Machine-learning estimates, not calculations

Q: What does ML-DFT-HSE06 give for a defect pair of an indium-on-zinc substitution and nickel in an interstitial position in wurtzite zinc oxide?
A: The complex binding energy for Fermi level in the middle of the gap (energy cost of separating the pair) is -0.59 eV.

Task: estimate the ML-DFT-HSE06 result for interstitial Fe next to interstitial N in diamond cubic Si [Fd-3m].
Answer: complex binding energy for Fe_i• + N_i× -> (Fe_i-N_i)• (energy cost of separating the pair) 1.27 eV

Task: estimate the estimated DFT-HSE06 result for a defect pair of an indium-on-silicon substitution and chromium in an interstitial position in 4H-silicon carbide.
Answer: complex binding energy for In_Si′ + Cr_i•• -> (In_Si-Cr_i)• (energy cost of separating the pair) 1.38 eV

Q: What does ML-estimated DFT-HSE06 give for Zr on In's site next to interstitial N in bixbyite In2O3 [Ia-3]?
A: The complex binding energy for neutral defects (energy cost of separating the pair) is 1.36 eV.

Q: What does estimated DFT-HSE06 give for a defect pair of a calcium-on-gallium substitution and a niobium-on-gallium substitution in zincblende gallium arsenide?
A: The complex binding energy for Fermi level at the conduction band minimum (energy cost of separating the pair) is 0.07 eV.

Task: estimate the surrogate DFT-HSE06 result for Na on Al's site next to a vacancy of O in theta-Al2O3 [C2/m].
Answer: complex binding energy for Na_Al× + V_O•• -> (Na_Al-V_O)•• (energy cost of separating the pair) 1.48 eV

Task: estimate the estimated DFT-HSE06 result for a defect pair of a silicon-on-zinc substitution and iron in an interstitial position in IGZO (InGaZnO4) [#10] (alloy with ordered site occupancy).
Answer: complex binding energy for Si_Zn•• + Fe_i• -> (Si_Zn-Fe_i)••• (energy cost of separating the pair) -0.68 eV

Task: estimate the estimated DFT-HSE06 result for a defect pair of a silicon-on-yttrium substitution and a zinc-on-yttrium substitution in bixbyite yttrium oxide.
Answer: complex binding energy for Si_Y• + Zn_Y• -> (Si_Y-Zn_Y)•• (energy cost of separating the pair) 0.99 eV

Q: What does ML-DFT-HSE06 give for a defect pair of a lanthanum-on-titanium substitution and a magnesium-on-titanium substitution in rutile titanium dioxide [#136]?
A: The complex binding energy for La_Ti× + Mg_Ti× -> (La_Ti-Mg_Ti)× (energy cost of separating the pair) is 0.64 eV.

Task: estimate the ML-estimated DFT-HSE06 result for F on O's site next to Ni on Hf's site in monoclinic HfO2 [P21/c].
Answer: complex binding energy for neutral defects (energy cost of separating the pair) 4.62 eV

Task: estimate the surrogate DFT-HSE06 result for a defect pair of potassium in an interstitial position and a native oxygen interstitial in monoclinic zirconia [#14].
Answer: complex binding energy for K_i• + O_i′′ -> (K_i-O_i)′ (energy cost of separating the pair) 0.87 eV

Task: estimate the estimated DFT-HSE06 result for a defect pair of a calcium-on-hafnium substitution and a zirconium-on-oxygen antisite in HZO (HfZrO4) [#7] (alloy with ordered site occupancy).
Answer: complex binding energy for neutral defects (energy cost of separating the pair) 6.44 eV

Q: What does ML-predicted DFT-HSE06 give for a defect pair of a beryllium-on-boron substitution and a fluorine-on-arsenic substitution in zincblende boron arsenide?
A: The complex binding energy for Fermi level at the conduction band minimum (energy cost of separating the pair) is 0.84 eV.

Q: What does surrogate DFT-HSE06 give for Al on La's site next to Cl on O's site in hexagonal La2O3 [P-3m1]?
A: The complex binding energy for neutral defects (energy cost of separating the pair) is 1.07 eV.

Task: estimate the ML-predicted DFT-HSE06 result for Be on B's site next to interstitial F in BN [F-43m].
Answer: complex binding energy for Fermi level at the valence band maximum (energy cost of separating the pair) 1.71 eV

Task: estimate the estimated DFT-HSE06 result for a defect pair of a tungsten-on-gallium substitution and nickel in an interstitial position in beta-gallium oxide [#12].
Answer: complex binding energy for W_Ga• + Ni_i• -> (W_Ga-Ni_i)•• (energy cost of separating the pair) -0.31 eV